Rough figures, taken from calculations and perturbed at random.

Approximate r2SCAN meta-GGA | a (10-14) grain boundary in ruthenium with oxygen occupying interstitial position 1 | segregation energy per defect | about -2.59 eV
Applied to Se_Ge or Se_Si at the Ge/Si0.25Ge0.75(001) heterointerface (1.59 x 10^14 cm^-2) (remark: the alloy is an ordered stand-in), approximate r2SCAN meta-GGA gives the segregation energy (from the interior of Ge) as about -0.10 eV.
The short answer is that the approximate r2SCAN meta-GGA segregation energy (from the interior of Ge) for Mg in place of Ge or Si at the interface of Ge on Si(001) (1.69×10¹⁴ per cm²) is 0.14 eV.
The value we adopt for the approximate HSE06 hybrid DFT migration barrier (in all three dimensions) of Cl hopping between interstitial positions in O3SrTi (No. 140, tetragonal, charge state -1) is about 1.24 eV.
The transition level above valence band (+3/+1) for a Ge vacancy defect complexed with a Sb dopant on a Ge site (VGe–SbGe) in tetragonal GeO2 (remark: the host may rearrange around Sb_Ge–v_Ge(+3); a lower state of Sb_Ge–v_Ge(+3) may be missing; the host may rearrange around Sb_Ge–v_Ge(+1)), according to approximate HSE06 hybrid DFT, is about 0.3 eV.
